Surrogate-model predictions

ML-predicted r2SCAN+rVV10 predicts that rhombohedral Ga2O3(0001) deposited on UO2F2(0001) has a work of separation of 0.38 J/m^2.

ML-predicted r2SCAN+rVV10 gives SrS(100) deposited on CdSiAs2(101) a work of separation of 0.36 J/m^2.

ML-predicted r2SCAN+rVV10 predicts that the Sn-terminated Ti2SnC(0001)–TiAl(101) interface (remark: this method has passed no lab check, and failed one on pairs that react) has a work of separation of 2.8 J/m^2.

ML-predicted r2SCAN+rVV10 predicts that Pd3Sn(100) deposited on BeO2H2(011) (remark: this method failed a lab check: work of separation) has a work of separation of 0.63 J/m^2.

ML-predicted r2SCAN+rVV10 predicts that DyH2(111) deposited on ZrN(100) has a work of separation of 1.66 J/m^2.

ML-predicted r2SCAN+rVV10 gives Al(111) deposited on IrF3(10-14) (remark: this method failed a lab check: work of separation) a work of separation of 3.73 J/m^2.

ML-predicted r2SCAN+rVV10 gives Pm-3m VTc(110) on F-43m ZnTe(111)B (remark: this method failed a lab check: work of separation) a work of separation of 1.95 J/m^2.

ML-predicted r2SCAN+rVV10 predicts that Fe(110) deposited on NbC(100) has a work of separation of 3.24 J/m^2.

ML-predicted r2SCAN+rVV10 gives P-6m2 WC(11-20) on Cmcm ZrGe2(001) a work of separation of 3.18 J/m^2.

ML-predicted r2SCAN+rVV10 gives HfC(100) deposited on WO3(001) (remark: this method failed a lab check: work of separation) a work of separation of 1 J/m^2.

ML-predicted r2SCAN+rVV10 gives Li2S(110) deposited on BaSrTi2O6(100) [perovskite (110)] a work of separation of 0.85 J/m^2.

ML-predicted r2SCAN+rVV10 gives Ni2In3(01-11) deposited on TaC(100) a work of separation of 2.16 J/m^2.

ML-predicted r2SCAN+rVV10 gives Ag(111) on GaPO4(01−12) (berlinite structure) (remark: this method failed a lab check: a work of adhesion's change between two substrates) a work of separation of 0.39 J/m^2.

ML-predicted r2SCAN+rVV10 predicts that IrGe4(10-10) deposited on Ta2Ni(101) has a work of separation of 4.28 J/m^2.

ML-predicted r2SCAN+rVV10 predicts that Na2HgO2(110) deposited on CaCd2Sb2(0001) has a work of separation of 0.57 J/m^2.

ML-predicted r2SCAN+rVV10 gives I4/mcm Mo5Ge3(101) on Pnma IrGe(011) a work of separation of 3.23 J/m^2.

ML-predicted r2SCAN+rVV10 predicts that Pnma Pd3B(001) on P6/mmm HfB2(0001) has a work of separation of 4.77 J/m^2.

ML-predicted r2SCAN+rVV10 gives Hf3AlN(001) deposited on PtSn(10-10) a work of separation of 2.84 J/m^2.

ML-predicted r2SCAN+rVV10 gives RuAl(100) deposited on ThRh3(111) a work of separation of 4.4 J/m^2.

ML-predicted r2SCAN+rVV10 gives NdScO3(101) deposited on Ba2ZrO4(001) a work of separation of 1.84 J/m^2.

ML-predicted r2SCAN+rVV10 gives cubic La(111) deposited on ErMg(110) a work of separation of 1.83 J/m^2.

ML-predicted r2SCAN+rVV10 predicts that NbB2(0001) deposited on Hf5Al3N(10-10) has a work of separation of 4.44 J/m^2.

ML-predicted r2SCAN+rVV10 predicts that YTaO4(001) deposited on AlAs(110) has a work of separation of 1.25 J/m^2.

ML-predicted r2SCAN+rVV10 predicts that NbGe2(0001) deposited on Ni3Ge(100) has a work of separation of 4.81 J/m^2.

ML-predicted r2SCAN+rVV10 predicts that Mo5Si3(110) deposited on TaSi2(0001) has a work of separation of 4.37 J/m^2.

ML-predicted r2SCAN+rVV10 gives the Cu2O(111)–Cu3Au(111) interface (remark: this method failed a lab check: a work of adhesion's change between two substrates) a work of separation of 1.88 J/m^2.

ML-predicted r2SCAN+rVV10 predicts that I-42d CuBS2(103) on Pnnm FeP2(001) has a work of separation of 1.32 J/m^2.

ML-predicted r2SCAN+rVV10 gives Ir(100) deposited on CdGeAs2(100) (remark: this method failed a lab check: work of separation) a work of separation of 3.48 J/m^2.

ML-predicted r2SCAN+rVV10 predicts that ZrB2(0001) deposited on NbAu2(11-20) has a work of separation of 4.56 J/m^2.

ML-predicted r2SCAN+rVV10 predicts that TaN(10-10) [P-6m2] deposited on WSi2(001) has a work of separation of 1.98 J/m^2.

ML-predicted r2SCAN+rVV10 predicts that Co2MnGa(110) deposited on HfRu(110) has a work of separation of 4.4 J/m^2.

ML-predicted r2SCAN+rVV10 predicts that I4/mmm VNi3(112) on Cmcm ScGe(010) has a work of separation of 3.1 J/m^2.